Task: estimate the ML-r2SCAN+rVV10 with HSE06 band edges result for orthorhombic YF$_{3}$(010) with a hexagonal WN(10$\bar{1}$0) overlayer (remark: this method failed a lab check).
Answer: electron barrier 4.18 eV

Task: estimate the ML-r2SCAN+rVV10 with HSE06 band edges result for orthorhombic AgCu$_{2}$PS$_{4}$(010) with a cubic HfW$_{2}$(100) overlayer (remark: this method failed a lab check).
Answer: electron barrier 1.72 eV